Learned estimates of DFT results for materials that may not exist.

| crystal | space group | system | theory | remark | result |
|---|---|---|---|---|---|
| crystalline Hf3TiN4 on amorphous Al2O3 | - | - | ML-DFT-r2SCAN | a learned potential made the glass; this method failed a lab check | effective work function 5.08 eV |
| AlCuNi | Pnma, No. 62 | - | ML-DFT-r2SCAN | - | plasma frequency 5.82 eV |
| GdCo2NiGe3 | I4/mmm, No. 139 | (001) surface | ML-DFT-r2SCAN | - | surface energy 1.42 J/m² |
| SnB4S7 | Pmn21, No. 31 | at 300 kelvin | ML-r2SCAN+rVV10 | - | isotopically pure lattice thermal conductivity 5.2 W/(m K) |
| BaFeSi3O9 | Cc, No. 9 | - | ML-PBEsol+U | without LO-TO splitting | top optical phonon 1069 cm⁻¹ |
| BaCa7In2H2S12 | Cm, No. 8 | - | ML-DFT-r2SCAN | - | electronic permittivity by r2SCAN 4.74 |
| RhO2 contact to InGaP2 (001) | - | - | ML-r2SCAN with HSE06 band edges | this method failed a lab check | electron barrier 1.07 eV |
| Ti2MnCr2InSe8 | P4/m, No. 83 | - | ML-DFT-r2SCAN | - | estimated band gap 0.00 eV |
| Zn2SnSe4 | I-4 | Al on Sn's site | ML-r2SCAN+rVV10 with HSE06 band edges | further charges may be stable | transition level above valence band (0/-1) 0.17 eV |
| yttrium sesquiselenide | R-3c, No. 167 | native yttrium interstitial (Y_i) | ML-DD-RSH-CAM | further charges may be stable | transition level above valence band (+1/0) 2.99 eV |
| Pd5Zn | Cmmm, No. 65 | (010) surface | ML-RPBE | - | adsorption energy of N by RPBE 0.67 eV |
| NaLiCu2O4 | Cm, No. 8 | - | ML-DFT-r2SCAN | - | hole mass 4.2 m_e |
| BaLaAgTeSe2 | R3m | - | ML-DFT-HSE06 | without LO-TO splitting | top optical phonon 162 cm⁻¹ |
| ZnAlCrS4 | P2/m, No. 10 | - | ML-DFT-PBEsol | - | energy of formation -0.81 eV per atom |
| ZrMo2 (110) on top of NiSi2 (110) | - | - | ML-r2SCAN+rVV10 | this method failed a lab check | work of separation 4.20 J/m² |
| Pb5HfSi4O15 | P1 | - | ML-DFT-r2SCAN | - | energy of formation -2.43 eV per atom |
| TiTaCuZnGa4 | P4/mmm | (001) surface | ML-DFT-r2SCAN | - | surface energy 1.58 J/m² |
| β-AlGaO3/β-Ga2O3 on β-Ga2O3(−201) | - | - | an ML model of a dielectric-dependent hybrid + SOC | this method failed a lab check | hole barrier from the first layer into the second -0.18 eV |
| Tl (10-10)–single-layer ZrS3 interface | - | - | ML-r2SCAN+rVV10 with HSE06 band edges | this method failed a lab check | electron barrier 0.05 eV |
| TaIr contact to BAs (001) | - | - | ML-r2SCAN with HSE06 band edges | this method failed a lab check | electron barrier 1.25 eV |
| a-Si83B5C6O6 (at.%, 2.811 g/cc) | - | - | ML-DFT-r2SCAN | a learned potential made the glass | static dielectric constant 19.4 |
| Pd3Mo4Zn | P4/mmm, No. 123 | (104) surface | ML-DFT (LDA) | - | work function 5.03 eV |
| YPt3P | I4mm, No. 107 | - | ML-DFT-r2SCAN | - | resistivity at 300 K 34.4 μΩ cm |
| Li4Rh8SbLa3 | Pm-3m, No. 221 | neutral vacant antimony site (Va_Sb), in the antimony-rich limit | ML-r2SCAN+rVV10 | - | defect formation energy 4.67 eV |